The H interstitial (H_i) in SrCu2GeS4 (space group P3221) was studied in ML-r2SCAN with HSE06 band edges (remark: further charges may be stable), where its charge-state transition level (0/1-) referenced to the VBM equals 1.17 eV.
An Al dopant on an I site (AlI) in C6H5IO (space group P21/c) was studied in ML-r2SCAN+rVV10 with HSE06 band edges (remark: further charges may be stable), where its charge-state transition level (0/1-) referenced to the VBM equals 2.70 eV.
Within ML-HSE06, N on O's site in CaSi2O5 (space group Pnma) (remark: further charges may be stable) is found to have a charge-state transition level (0/1-) referenced to the VBM of 2.68 eV.
Within ML-r2SCAN with HSE06 band edges, a Ba-on-La antisite (BaLa) in BaLa2MgO5 (space group I4/mcm) (remark: further charges may be stable) is found to have a charge-state transition level (0/1-) referenced to the VBM of 0.78 eV.
Within ML-HSE06, N on O's site in La2MgTiO6 (space group P21/c) (remark: further charges may be stable) is found to have a charge-state transition level (0/1-) referenced to the VBM of 1.80 eV.
C on N's site in SrMg3SiN4 (space group I41/a) was studied in ML-HSE06 (remark: further charges may be stable), where its charge-state transition level (0/1-) referenced to the VBM equals 1.53 eV.
An Ag-site vacancy (VAg) in Ag2AlGaO4 (space group I-4) was studied in ML-r2SCAN with HSE06 band edges (remark: further charges may be stable), where its charge-state transition level (0/1-) referenced to the VBM equals 1.08 eV.
Within ML-r2SCAN+rVV10 with HSE06 band edges, a C dopant on an As site (CAs) in Y3Ag4AsS8 (space group R-3m) (remark: further charges may be stable) is found to have a charge-state transition level (0/1-) referenced to the VBM of 0.30 eV.
Within ML-HSE06, the H interstitial (H_i) in RbPt2S3 (space group R-3m) (remark: further charges may be stable) is found to have a charge-state transition level (0/1-) referenced to the VBM of 1.71 eV.
A Sn dopant on an In site (SnIn) in Ga7InN8 (space group Cm) was studied in ML-r2SCAN with HSE06 band edges (remark: further charges may be stable), where its charge-state transition level (0/1-) referenced to the VBM equals 3.04 eV.
A S dopant on a Cl site (SCl) in rubidium cadmium chloride (space group Pnma) was studied in ML-HSE06 (remark: further charges may be stable), where its charge-state transition level (0/1-) referenced to the VBM equals 1.98 eV.
A substitutional Ga atom (GaSi) in silicon (space group Fd-3m) was studied in ML-HSE06 (remark: further charges may be stable), where its charge-state transition level (0/1-) referenced to the VBM equals 0.06 eV.
Within ML-r2SCAN+rVV10 with HSE06 band edges, a Ni dopant on a Mo site (NiMo) in molybdenum ditelluride (space group P-6m2) (remark: further charges may be stable) is found to have a charge-state transition level (0/1-) referenced to the VBM of 0.71 eV.
Within ML-DD-RSH-CAM, a Se dopant on a Br site (SeBr) in Cu3P4S3Br3 (space group Pnma) (remark: further charges may be stable) is found to have a charge-state transition level (0/1-) referenced to the VBM of 1.92 eV.
A N dopant on a Se site (NSe) in CsTeSe3 (space group P21/c) was studied in ML-HSE06 (remark: further charges may be stable), where its charge-state transition level (0/1-) referenced to the VBM equals 0.24 eV.
The H interstitial (H_i) in Hf3TiO8 (space group P-1) was studied in ML-HSE06 (remark: further charges may be stable), where its charge-state transition level (0/1-) referenced to the VBM equals 4.28 eV.
A Be-on-Er antisite (BeEr) in Er2BeSe4 (space group Fd-3m) was studied in ML-DD-RSH-CAM (remark: further charges may be stable; 4f levels left out), where its charge-state transition level (0/1-) referenced to the VBM equals 0.40 eV.
A Zn-site vacancy (VZn) in RbZnIn2P3 (space group Ama2) was studied in ML-DD-RSH-CAM (remark: further charges may be stable), where its charge-state transition level (0/1-) referenced to the VBM equals 0.42 eV.
Within ML-r2SCAN+rVV10 with HSE06 band edges, a Se dopant on an O site (SeO) in C15H15NO8 (space group P-1) (remark: further charges may be stable) is found to have a charge-state transition level (0/1-) referenced to the VBM of 3.16 eV.
Within ML-r2SCAN+rVV10 with HSE06 band edges, Sn on Zn's site in Mg2Zn3TeS4 (space group I-4m2) (remark: further charges may be stable) is found to have a charge-state transition level (0/1-) referenced to the VBM of 2.19 eV.
A La dopant on a Nb site (LaNb) in Cu6TaNbSe8 (space group F-43m) was studied in ML-DD-RSH-CAM (remark: further charges may be stable), where its charge-state transition level (0/1-) referenced to the VBM equals 1.12 eV.
A Li dopant on a Zr site (LiZr) in Ca5Zr3Ge7TeO28 (space group Pm) was studied in ML-HSE06 (remark: further charges may be stable), where its charge-state transition level (0/1-) referenced to the VBM equals 1.16 eV.
A C dopant on a S site (CS) in copper zinc silicon sulfide (space group Pc) was studied in ML-r2SCAN with HSE06 band edges (remark: further charges may be stable), where its charge-state transition level (0/1-) referenced to the VBM equals 0.91 eV.
As vacancy in KSrAs (space group P4/nmm) was studied in ML-HSE06 (remark: further charges may be stable), where its charge-state transition level (0/1-) referenced to the VBM equals 2.10 eV.
Ta on Se's site in FeSe2 (space group Pnnm) was studied in ML-r2SCAN with HSE06 band edges (remark: further charges may be stable), where its charge-state transition level (0/1-) referenced to the VBM equals 1.14 eV.
A Be dopant on a B site (BeB) in Ba3B6O11F2 (space group C2/m) was studied in ML-DD-RSH-CAM (remark: further charges may be stable), where its charge-state transition level (0/1-) referenced to the VBM equals 3.02 eV.
Within ML-r2SCAN with HSE06 band edges, a N dopant on a Se site (NSe) in Mg3SeS2 (space group Immm) (remark: further charges may be stable) is found to have a charge-state transition level (0/1-) referenced to the VBM of 0.49 eV.
Within ML-HSE06, a P-site vacancy (VP) in Li3GaP2 (space group Cmce) (remark: further charges may be stable) is found to have a charge-state transition level (0/1-) referenced to the VBM of 1.46 eV.
Within ML-DD-RSH-CAM, a S dopant on a Se site (SSe) in AgMg2InSe4 (space group I-42m) (remark: further charges may be stable) is found to have a charge-state transition level (0/1-) referenced to the VBM of 3.20 eV.
A Ni dopant on a Mg site (NiMg) in BaMg2Bi2 (space group P-3m1) was studied in ML-HSE06 (remark: further charges may be stable), where its charge-state transition level (0/1-) referenced to the VBM equals 0.47 eV.
Within ML-HSE06, F vacancy in Ag2GeF7 (space group C2/c) (remark: further charges may be stable) is found to have a charge-state transition level (0/1-) referenced to the VBM of 1.56 eV.
Mg on S's site in Dy2MgS4 (space group Pnma) was studied in ML-DD-RSH-CAM (remark: further charges may be stable; 4f levels left out), where its charge-state transition level (0/1-) referenced to the VBM equals 3.98 eV.